Pt2B (space group #205) / ML-r²SCAN / K0 254 GPa